I-42d CaGeN2(110) on I4/mmm Sr2TiO4(001), fit 2 by ML-r2SCAN+rVV10 with HSE06 band edges → valence band lineup (CaGeN2 measured from Sr2TiO4) 1.68 eV
C2/m Al2O3(100) on Ia-3 Lu2O3(110) by ML-r2SCAN+rVV10 with HSE06 band edges → valence band lineup (Al2O3 measured from Lu2O3) -0.56 eV
rhombohedral CaCN2(01-12)/cubic CaF2(111) heterostructure by ML-r2SCAN+rVV10 with HSE06 band edges → valence band lineup (CaCN2 measured from CaF2) 4.20 eV
cubic PbS(110)/cubic CaF2(110) heterostructure by ML-r2SCAN+rVV10 with HSE06 band edges → valence band lineup (PbS measured from CaF2) 5.09 eV
cubic Rb2O(110)/cubic CeO2(111) heterostructure by ML-r2SCAN+rVV10 with HSE06 band edges → valence band lineup (Rb2O measured from CeO2) 1.90 eV
P-3m1 Pr2O2S(01-11) on P63mc ZnO(10-10) by ML-r2SCAN+rVV10 with HSE06 band edges (remark: 4f levels left out) → valence band lineup (Pr2O2S measured from ZnO) 0.63 eV
I4/mmm CaO2(001) on Pmn21 Cu2ZnSiS4(010) by ML-r2SCAN+rVV10 with HSE06 band edges → valence band lineup (CaO2 measured from Cu2ZnSiS4) -0.97 eV
P63/mmc Zr2N2S(0001) on Cmce P(010) by ML-r2SCAN+rVV10 with HSE06 band edges → valence band lineup (Zr2N2S measured from P) -1.14 eV
trigonal SnSe2(0001)/tetragonal Ba2ZrS4(001) heterostructure by ML-r2SCAN+rVV10 with HSE06 band edges → valence band lineup (SnSe2 measured from Ba2ZrS4) -0.65 eV
rhombohedral RbHoSe2(10-11)/rhombohedral RbLaO2(0001) heterostructure by ML-r2SCAN+rVV10 with HSE06 band edges (remark: 4f levels left out) → valence band lineup (RbHoSe2 measured from RbLaO2) -0.95 eV
cubic CuI(110)/rhombohedral Ba2BiSbO6(11-20) heterostructure by ML-r2SCAN+rVV10 with HSE06 band edges → valence band lineup (CuI measured from Ba2BiSbO6) 1.04 eV
rhombohedral NaTmS2(10-14)/orthorhombic Y3TaO7(100) heterostructure by ML-r2SCAN+rVV10 with HSE06 band edges (remark: 4f levels left out) → valence band lineup (NaTmS2 measured from Y3TaO7) 1.28 eV
cubic KCl(100)/tetragonal SrHBr(001) heterostructure by ML-r2SCAN+rVV10 with HSE06 band edges → valence band lineup (KCl measured from SrHBr) -0.92 eV
Imma MgB7(011) on I4/m Ba2CaWO6(001) by ML-r2SCAN+rVV10 with HSE06 band edges → valence band lineup (MgB7 measured from Ba2CaWO6) 2.66 eV
orthorhombic Sb2Se3(101)/rhombohedral LaCuO2(01-12) heterostructure by ML-r2SCAN+rVV10 with HSE06 band edges → valence band lineup (Sb2Se3 measured from LaCuO2) 0.31 eV
cubic Lu2O3(100)/orthorhombic BaGeO3(001) heterostructure by ML-r2SCAN+rVV10 with HSE06 band edges → valence band lineup (Lu2O3 measured from BaGeO3) 0.94 eV
C2/c BiO2(111) on R-3m Bi2Te2S(0001) by ML-r2SCAN+rVV10 with HSE06 band edges → valence band lineup (BiO2 measured from Bi2Te2S) -1.95 eV
rhombohedral NaNO3(10-14)/trigonal Ge2Sb2Te5(0001) heterostructure by ML-r2SCAN+rVV10 with HSE06 band edges → valence band lineup (NaNO3 measured from Ge2Sb2Te5) -3.48 eV
P63/mmc InSe(0001) on I-4 Cu2ZnSnS4(100) by ML-r2SCAN+rVV10 with HSE06 band edges → valence band lineup (InSe measured from Cu2ZnSnS4) 0.79 eV
R-3m Bi2Te3(0001) on R-3m RbDyS2(11-20) by ML-r2SCAN+rVV10 with HSE06 band edges (remark: 4f levels left out) → valence band lineup (Bi2Te3 measured from RbDyS2) 0.21 eV
cubic Li2S(110)/cubic Bi12SiO20(110) heterostructure by ML-r2SCAN+rVV10 with HSE06 band edges → valence band lineup (Li2S measured from Bi12SiO20) 0.56 eV
orthorhombic Ba3P4(010)/hexagonal AlN(10-10) heterostructure by ML-r2SCAN+rVV10 with HSE06 band edges → valence band lineup (Ba3P4 measured from AlN) 2.40 eV
orthorhombic SrCaSi(001)/orthorhombic AlGaN2(010) [wurtzite (10-10)] heterostructure by ML-r2SCAN+rVV10 with HSE06 band edges → valence band lineup (SrCaSi measured from AlGaN2) 2.35 eV
monoclinic TlAsS2(001)/cubic Si(100) heterostructure by ML-r2SCAN+rVV10 with HSE06 band edges → valence band lineup (TlAsS2 measured from Si) -0.50 eV